Surrogate-model predictions

Within ML-predicted r²SCAN+rVV10, Pt(100) on top of Co<sub>2</sub>FeAl(111) is found to have a W<sub>sep</sub> of 4.68 J/m².

Pt<sub>3</sub>Ge<sub>2</sub>(100) on top of ZrGe(001) was studied in ML-predicted r²SCAN+rVV10, where its W<sub>sep</sub> equals 3 J/m².

Within ML-predicted r²SCAN+rVV10, Zr<sub>5</sub>Al<sub>3</sub>C(10-10) on top of Bi<sub>2</sub>GeO<sub>5</sub>(110) (remark: this method failed a lab check: work of separation) is found to have a W<sub>sep</sub> of 2.63 J/m².

Within ML-predicted r²SCAN+rVV10, Ba<sub>3</sub>SnO(100) on top of CaMg<sub>2</sub>Sb<sub>2</sub>(0001) (remark: this method failed a lab check: work of separation) is found to have a W<sub>sep</sub> of 1.14 J/m².

Within ML-predicted r²SCAN+rVV10, GaAs(110) on top of B<sub>6</sub>As(10-11) is found to have a W<sub>sep</sub> of 1.84 J/m².

Within ML-predicted r²SCAN+rVV10, Li(100) on top of ScPtSb(100) (remark: this method failed a lab check: work of separation) is found to have a W<sub>sep</sub> of 1.55 J/m².

Pnnm NiSb2(010) on Fm-3m LiI(100) was studied in ML-predicted r²SCAN+rVV10 (remark: this method failed a lab check: work of separation), where its W<sub>sep</sub> equals 0.24 J/m².

Within ML-predicted r²SCAN+rVV10, P6/mmm TiB2(0001) on I41/amd Sn(100) is found to have a W<sub>sep</sub> of 3.32 J/m².

a film of Al(111) on HfSiO<sub>4</sub>(101) (zircon structure) was studied in ML-predicted r²SCAN+rVV10 (remark: this method failed a lab check: a work of adhesion's change between two substrates), where its W<sub>sep</sub> equals 1.24 J/m².

Au(111) on top of SrZnF<sub>4</sub>(101) was studied in ML-predicted r²SCAN+rVV10 (remark: this method failed a lab check: work of separation), where its W<sub>sep</sub> equals 0.58 J/m².

Within ML-predicted r²SCAN+rVV10, W<sub>2</sub>B(101) on top of TiO<sub>2</sub>(110) (P4<sub>2</sub>/mnm) (remark: this method failed a lab check: work of separation) is found to have a W<sub>sep</sub> of 2.09 J/m².

PtCoO<sub>2</sub>(11-20) on top of In(101) was studied in ML-predicted r²SCAN+rVV10, where its W<sub>sep</sub> equals 2.14 J/m².

a film of Sr(001) on TaSi<sub>2</sub>(0001) (C40 structure) was studied in ML-predicted r²SCAN+rVV10 (remark: this method has passed no lab check, and failed one on pairs that react), where its W<sub>sep</sub> equals 1.87 J/m².

Pm-3m PrB6(111) on P6/mmm SrAg5(0001) was studied in ML-predicted r²SCAN+rVV10, where its W<sub>sep</sub> equals 1.69 J/m².

I41/amd YSi2(001) on Fd-3m ZrW2(110) was studied in ML-predicted r²SCAN+rVV10, where its W<sub>sep</sub> equals 4.25 J/m².

Within ML-predicted r²SCAN+rVV10, TiGa<sub>3</sub>(101) on top of PbTi<sub>3</sub>O<sub>7</sub>(001) (remark: this method failed a lab check: work of separation) is found to have a W<sub>sep</sub> of 1.27 J/m².

TaAs<sub>2</sub>(10-1) on top of PdGa(111) was studied in ML-predicted r²SCAN+rVV10, where its W<sub>sep</sub> equals 2.02 J/m².

Ti<sub>2</sub>N(111) on top of NbIr(110) was studied in ML-predicted r²SCAN+rVV10, where its W<sub>sep</sub> equals 5.08 J/m².

Within ML-predicted r²SCAN+rVV10, Zr<sub>5</sub>Ge<sub>3</sub>(10-10) on top of Na<sub>2</sub>PtO<sub>2</sub>(001) (remark: this method failed a lab check: work of separation) is found to have a W<sub>sep</sub> of 2.12 J/m².

Sn(100) on top of Ni<sub>3</sub>Si(110) was studied in ML-predicted r²SCAN+rVV10, where its W<sub>sep</sub> equals 3.29 J/m².

Within ML-predicted r²SCAN+rVV10, TbMg(100) on top of HoS(100) is found to have a W<sub>sep</sub> of 1.94 J/m².

Within ML-predicted r²SCAN+rVV10, Zr<sub>2</sub>Si(101) on top of IrGe(001) is found to have a W<sub>sep</sub> of 3.97 J/m².

P-4m2 InGaP2(100) [zincblende (110)] on F-43m InP(110) was studied in ML-predicted r²SCAN+rVV10, where its W<sub>sep</sub> equals 1.78 J/m².

Within ML-predicted r²SCAN+rVV10, Ti<sub>5</sub>Se<sub>4</sub>(110) on top of Au(111) is found to have a W<sub>sep</sub> of 1.32 J/m².

Cu3Au(111) on WSi2(001) (molybdenum disilicide structure) was studied in ML-predicted r²SCAN+rVV10 (remark: this method has passed no lab check, and failed one on pairs that react), where its W<sub>sep</sub> equals 3.04 J/m².

RuO<sub>2</sub>(100) on top of tetragonal MoO<sub>2</sub>(100) was studied in ML-predicted r²SCAN+rVV10, where its W<sub>sep</sub> equals 0.81 J/m².

Within ML-predicted r²SCAN+rVV10, CoSi<sub>2</sub>(111) on top of AlTi<sub>4</sub>N<sub>3</sub>(0001) is found to have a W<sub>sep</sub> of 4.52 J/m².

GdTaO<sub>4</sub>(001) on top of AlGa<sub>3</sub>N<sub>4</sub>(010) [wurtzite (11-20)] was studied in ML-predicted r²SCAN+rVV10, where its W<sub>sep</sub> equals 2.52 J/m².

Within ML-predicted r²SCAN+rVV10, In(101) on top of CaIr<sub>2</sub>P<sub>2</sub>(0001) (remark: this method failed a lab check: work of separation) is found to have a W<sub>sep</sub> of 1.66 J/m².

Within ML-predicted r²SCAN+rVV10, Zr<sub>2</sub>Si(101) on top of NbAu<sub>2</sub>(11-20) is found to have a W<sub>sep</sub> of 3.45 J/m².

Fm-3m NiSi2(111) on Fm-3m Ir(111) was studied in ML-predicted r²SCAN+rVV10, where its W<sub>sep</sub> equals 4.3 J/m².

Within ML-predicted r²SCAN+rVV10, CaTiSiO<sub>5</sub>(100) on top of Bi<sub>2</sub>Se<sub>3</sub>(0001) is found to have a W<sub>sep</sub> of 0.29 J/m².